{"compound": "VH2(110)/Dy2O3(110) interface", "method": "ML-r²SCAN+rVV10 with HSE06 band edges", "remark": "this method failed a lab check; 4f levels left out", "Schottky barrier height for electrons [eV]": 1.58}
{"compound": "amorphous Si0.49Y0.39Al0.12O1.75", "method": "ML-r2SCAN meta-GGA", "remark": "a learned potential made the glass", "estimated energy gap including band tails [eV]": 4.65}
{"compound": "MnSnS3O13", "space_group": "I4/mmm", "system": "at 300 K", "method": "ML-r2SCAN meta-GGA", "lattice contribution to thermal conductivity in the isotopically pure limit [W/(m K)]": 1.41}
{"compound": "NiCoCrNbO6", "space_group": "R-3", "method": "ML-r²SCAN+rVV10", "hole mass [m₀]": 8.4}